Surrogate-model predictions

{"formula": "monoclinic HfO2", "case": "O on the Hf site next to an interstitial Li atom (O_{Hf}–Li_{i})", "xc": "ML-hybrid DFT (HSE06)", "binding energy (positive if they attract) (O_Hf(-2) + Li_i(+1) → O_Hf–Li_i(-1)) [eV]": 1.93}
{"formula": "theta-Al2O3", "case": "C substituting for Al next to a vacancy on the Al sublattice (C_{Al}–V_{Al})", "xc": "estimated hybrid DFT (HSE06)", "remark": "shallow levels aren't counted", "transition level above valence band (-2/-4) [eV]": 6.13}
{"formula": "beta-Ga2O3", "case": "Nb substituting for Ga next to an interstitial Fe atom (Nb_{Ga}–Fe_{i})", "xc": "surrogate hybrid DFT (HSE06)", "binding energy (positive if they attract) (Fermi level at mid-gap) [eV]": -0.88}
{"formula": "monoclinic ZrO2", "sg": "P21/c, no. 14", "case": "In substituting for Zr next to W substituting for Zr (In_{Zr}–W_{Zr})", "xc": "estimated hybrid DFT (HSE06)", "remark": "shallow levels aren't counted", "transition level above valence band (+2/+1) [eV]": 0.25}
{"formula": "C", "sg": "Fd-3m, no. 227", "case": "As at a substitutional site next to Pt at a substitutional site (As_{C}–Pt_{C})", "xc": "ML-estimated hybrid DFT (HSE06)", "binding energy (positive if they attract) (Fermi level at the conduction band's bottom) [eV]": 3.12}
{"formula": "2H-AlN", "case": "B substituting for Al next to Na substituting for Al (B_{Al}–Na_{Al})", "xc": "estimated hybrid DFT (HSE06)", "binding energy (positive if they attract) (between neutral defects) [eV]": 0.9}
{"formula": "bixbyite In2O3", "sg": "Ia-3", "case": "Te on O's site next to Te on O's site", "xc": "ML-predicted hybrid DFT (HSE06)", "binding energy (positive if they attract) (Fermi level at the host's own trapped hole's level) [eV]": -4.03}
{"formula": "wurtzite GaN", "sg": "P63mc, no. 186", "case": "Te substituting for N next to an interstitial F atom (Te_{N}–F_{i})", "xc": "ML-predicted hybrid DFT (HSE06)", "remark": "shallow levels aren't counted", "transition level above valence band (+1/0) [eV]": 0.82}
{"formula": "4H-SiC", "case": "S substituting for C next to Sb substituting for C (S_{C}–Sb_{C})", "xc": "estimated hybrid DFT (HSE06)", "binding energy (positive if they attract) (Fermi level at the conduction band's bottom) [eV]": 0.07}
{"formula": "zinc blende InP", "sg": "F-43m, no. 216", "case": "B substituting for In next to P on the In site (B_{In}–P_{In})", "xc": "ML-hybrid DFT (HSE06)", "binding energy (positive if they attract) (between neutral defects) [eV]": 0.22}
{"formula": "rhombohedral perovskite LaAlO3", "case": "Ti substituting for La next to W substituting for La (Ti_{La}–W_{La})", "xc": "estimated hybrid DFT (HSE06)", "binding energy (positive if they attract) (Ti_La(+1) + W_La(+1) → Ti_La–W_La(+2)) [eV]": 0.34}
{"formula": "diamond cubic Si", "sg": "Fd-3m", "case": "Ge on Si's site next to Pd on Si's site", "xc": "estimated hybrid DFT (HSE06)", "binding energy (positive if they attract) (Ge_Si(0) + Pd_Si(0) → Ge_Si–Pd_Si(0)) [eV]": 0.1}
{"formula": "bulk 2H-MoS2", "sg": "P63/mmc, no. 194", "case": "interstitial vanadium diffusion, doubly positive", "xc": "ML-DFT (r2SCAN)", "migration barrier [eV]": 1.43}
{"formula": "β-Si3N4", "sg": "P63/m", "case": "vacancy of N next to a vacancy of Si", "xc": "estimated hybrid DFT (HSE06)", "binding energy (positive if they attract) (v_N(0) + v_Si(-2) → v_N–v_Si(-2)) [eV]": 4.39}
{"formula": "rutile TiO2", "case": "Sb substituting for Ti next to Si substituting for O (Sb_{Ti}–Si_{O})", "xc": "ML-estimated hybrid DFT (HSE06)", "binding energy (positive if they attract) (Sb_Ti(0) + Si_O(-1) → Sb_Ti–Si_O(-1)) [eV]": 0.39}
{"formula": "InGaZnO4", "sg": "P2/m, no. 10", "case": "Si substituting for Zn next to Sn substituting for Ga (Si_{Zn}–Sn_{Ga}), alloy with ordered site occupancy", "xc": "ML-estimated hybrid DFT (HSE06)", "remark": "shallow levels aren't counted", "transition level above valence band (+3/+1) [eV]": 2.94}
{"formula": "HfZrO4", "sg": "Pc, no. 7", "case": "Al substituting for Hf next to Zn substituting for Hf (Al_{Hf}–Zn_{Hf}), alloy with ordered site occupancy", "xc": "ML-estimated hybrid DFT (HSE06)", "remark": "shallow levels aren't counted", "transition level above valence band (-1/-3) [eV]": 1.73}
{"formula": "rutile SnO2", "sg": "P42/mnm, no. 136", "case": "Al substituting for Sn next to Zr substituting for Sn (Al_{Sn}–Zr_{Sn})", "xc": "ML-estimated hybrid DFT (HSE06)", "remark": "shallow levels aren't counted", "transition level above valence band (+1/0) [eV]": 0.37}
{"formula": "alpha-quartz GeO2", "sg": "P3121, no. 152", "case": "Sc substituting for Ge next to an interstitial H atom (Sc_{Ge}–H_{i})", "xc": "ML-predicted hybrid DFT (HSE06)", "binding energy (positive if they attract) (Sc_Ge(-1) + H_i(+1) → Sc_Ge–H_i(0)) [eV]": 1.41}
{"formula": "α-quartz SiO2", "sg": "P3221, no. 154", "case": "Na substituting for Si next to an interstitial Cu atom (Na_{Si}–Cu_{i})", "xc": "surrogate hybrid DFT (HSE06)", "binding energy (positive if they attract) (Na_Si(-1) + Cu_i(+1) → Na_Si–Cu_i(0)) [eV]": 3.19}